Estimates for ideal, clean interfaces

{"compound": "1T'-MoTe2(001) with a cubic ScAl3(110) overlayer", "method": "ML-estimated r2SCAN+rVV10", "separation work [J/m^2]": 1.02}
{"compound": "cubic Ag3PO4(110) with a cubic Sc4C3(110) overlayer", "method": "ML-estimated r2SCAN+rVV10", "separation work [J/m^2]": 3.21}
{"compound": "perovskite SrBiO3(011) with a trigonal Ti2O(0001) overlayer", "method": "ML-estimated r2SCAN+rVV10", "remark": "this method failed a lab check: work of separation", "separation work [J/m^2]": 5.25}
{"compound": "La(001) on YF3(001) (β-YF3 structure)", "method": "ML-estimated r2SCAN+rVV10", "remark": "this method failed a lab check: a work of adhesion's change between two substrates", "ideal work of separation (W_sep) [J/m^2]": 1.01}
{"compound": "defect chalcopyrite ZnIn2Te4(100) with a cubic YSe(100) overlayer", "method": "ML-estimated r2SCAN+rVV10", "remark": "this method failed a lab check: work of separation", "separation work [J/m^2]": 0.73}
{"compound": "orthorhombic ZrGe2(010) with a C15 LuIr2(111) overlayer", "method": "ML-estimated r2SCAN+rVV10", "separation work [J/m^2]": 3.82}
{"compound": "P63mc MoN(10-10) on Pnma FeB(210)", "method": "ML-estimated r2SCAN+rVV10", "separation work [J/m^2]": 3.26}
{"compound": "cubic DyH2(110) with a cubic AuZn(100) overlayer", "method": "ML-estimated r2SCAN+rVV10", "separation work [J/m^2]": 1.99}
{"compound": "Nb(110) on Ta-ended Ta2AlC(0001) (211 MAX structure)", "method": "ML-estimated r2SCAN+rVV10", "remark": "this method has passed no lab check, and failed one on pairs that react", "ideal work of separation (W_sep) [J/m^2]": 5.3}
{"compound": "rhombohedral Pd20Te7(11-20) with an orthorhombic Ni2Ge(100) overlayer", "method": "ML-estimated r2SCAN+rVV10", "separation work [J/m^2]": 2.55}
{"compound": "tetragonal BaTiO3(100) with a hexagonal NbAu2(11-20) overlayer", "method": "ML-estimated r2SCAN+rVV10", "remark": "this method failed a lab check: work of separation", "separation work [J/m^2]": 1.97}
{"compound": "rock-salt TbTe(100) with a cubic NbO(100) overlayer", "method": "ML-estimated r2SCAN+rVV10", "separation work [J/m^2]": 2.35}
{"compound": "rhombohedral Bi4Se3(0001) with an orthorhombic V3B4(001) overlayer", "method": "ML-estimated r2SCAN+rVV10", "separation work [J/m^2]": 2.28}
{"compound": "cubic ZrOS(100) with a rock-salt MgO(100) overlayer", "method": "ML-estimated r2SCAN+rVV10", "separation work [J/m^2]": 1.44}
{"compound": "Pm-3m CsHgF3(100) on I4/mmm Ca4Sb2O(001)", "method": "ML-estimated r2SCAN+rVV10", "separation work [J/m^2]": 2.39}
{"compound": "hexagonal ZnS(10-10) with an orthorhombic Na2PtO2(001) overlayer", "method": "ML-estimated r2SCAN+rVV10", "separation work [J/m^2]": 0.54}